Surrogate-model predictions for materials that may not exist (not calculations)

With ML-r²SCAN+rVV10, we obtain for Al(100) on top of LaZn₅(101̄0) (remark: this method failed a lab check) a work of separation W_sep of 2.26 J/m^2.
Calculations on Fm-3m TiC(100) on P-3m1 Nd2O3(0001), fit 2 with ML-r²SCAN+rVV10 (remark: this method failed a lab check) yield a work of separation W_sep of 1.23 J/m^2.
With ML-r²SCAN+rVV10, we obtain for SnSb₂Te₄(0001) on top of InGaO₃(112̄0) (remark: this method failed a lab check) a work of separation W_sep of 0.48 J/m^2.
Calculations on RbLuS₂(0001) on top of Hf₅Si₃(101̄1) with ML-r²SCAN+rVV10 (remark: this method failed a lab check) yield a work of separation W_sep of 0.41 J/m^2.
With ML-r²SCAN+rVV10, we obtain for RuAl(110) on top of ScGe₂(010) (remark: this method failed a lab check) a work of separation W_sep of 3.92 J/m^2.
With ML-r²SCAN+rVV10, we obtain for Ca(111) on top of WSe₂(0001) (remark: this method failed a lab check) a work of separation W_sep of 0.89 J/m^2.
With ML-r²SCAN+rVV10, we obtain for TaIr₃(110) on top of Nb₂O₅(111) (remark: this method failed a lab check) a work of separation W_sep of 2.21 J/m^2.
With ML-r²SCAN+rVV10, we obtain for Mo(110) on top of CdTe(100) (remark: this method failed a lab check) a work of separation W_sep of 2.12 J/m^2.
With ML-r²SCAN+rVV10, we obtain for Fm-3m TiN(100) on R-3c LaAlO3(01-12) (remark: this method failed a lab check) a work of separation W_sep of 1.14 J/m^2.
With ML-r²SCAN+rVV10, we obtain for ScPdSb(110) on top of MgSiN₂(100) (remark: this method failed a lab check) a work of separation W_sep of 1.60 J/m^2.
Calculations on P-1 Te3SeO8(001) on Pm-3m LaAlO3(110) with ML-r²SCAN+rVV10 (remark: this method failed a lab check) yield a work of separation W_sep of 0.59 J/m^2.
With ML-r²SCAN+rVV10, we obtain for TiGe₂(010) on top of ZnO(112̄0) (remark: this method failed a lab check) a work of separation W_sep of 1.43 J/m^2.
Calculations on Au(100) on top of Ca₅P₃O₁₂F(112̄0) with ML-r²SCAN+rVV10 (remark: this method failed a lab check) yield a work of separation W_sep of 0.57 J/m^2.
With ML-r²SCAN+rVV10, we obtain for Zn₂PN₃(100) on top of monoclinic Al₂O₃(100) (remark: this method failed a lab check) a work of separation W_sep of 1.26 J/m^2.
Calculations on P63/mmc Ta2AlC(0001) on R-3c TeO3(10-11) with ML-r²SCAN+rVV10 (remark: this method failed a lab check) yield a work of separation W_sep of 6.27 J/m^2.
Calculations on Ba₃GeO(010) on top of TaO₂(110) with ML-r²SCAN+rVV10 (remark: this method failed a lab check) yield a work of separation W_sep of 1.60 J/m^2.